Surrogate-model predictions for materials that may not exist (not first-principles results):

ML-r²SCAN+rVV10 gives a bismuth tantalate(22-1) slab [C2/c] an ionization potential of 6.78 eV. ML-r²SCAN+rVV10 predicts that a Ra2PdTiO6(110) slab [I4mm] has an ionization potential of 5.14 eV. ML-r²SCAN+rVV10 gives the (001) surface of C9H9ClO3 [P21] an ionization potential of 5.67 eV. ML-r²SCAN+rVV10 gives a PtSiS(100) slab [P213] an ionization potential of 5.62 eV. ML-r²SCAN+rVV10 gives a ThV6Se8(2-1-13) slab [R-3] an ionization potential of 4.66 eV. ML-r²SCAN+rVV10 gives a CsGeTaS5(011) slab [P-1] an ionization potential of 5.51 eV. ML-DFT-r2SCAN gives a MgMo3Se4(001) slab [P-1] an ionization potential of 4.92 eV. ML-DFT-r2SCAN gives an AgTbHfSe4(210) slab [P4122] (remark: 4f levels left out) an ionization potential of 5.49 eV. ML-DFT-r2SCAN predicts that a KInCl2(100) slab [P213] has an ionization potential of 5.17 eV. ML-DFT-r2SCAN gives a Na3MnH7(101) slab [P42/mnm] an ionization potential of 4.04 eV. ML-DFT-r2SCAN gives a Rb2AgBrF8(101) slab [Pnma] an ionization potential of 7.14 eV. ML-DFT-r2SCAN predicts that an AgSrI3(130) slab [Cmcm] has an ionization potential of 5.80 eV.